Estimated by a model fitted to DFT

surrogate HSE06 gives the Fe<sub>i</sub>-Nb<sub>Ti</sub> associate in anatase (titanium dioxide) a binding energy (positive if they attract) (Fermi level at the host's own trapped hole's level) of -0.35 eV.

ML-HSE06 predicts that the Fe<sub>Si</sub>-As<sub>Si</sub> associate in α-quartz silica (No. 154) has a binding energy (positive if they attract) (between neutral defects) of 3.57 eV.

estimated HSE06 predicts that the Be<sub>i</sub>-Ge<sub>Al</sub> associate in alpha-aluminum oxide (No. 167) has a binding energy (positive if they attract) (Fermi level at the conduction band's bottom) of 1.69 eV.

ML-predicted HSE06 predicts that the O<sub>i</sub>-O<sub>i</sub> associate in 2H-tungsten disulfide (No. 194) has a binding energy (positive if they attract) (O_i(-2) + O_i(0) → O_i–O_i(-2)) of 0.55 eV.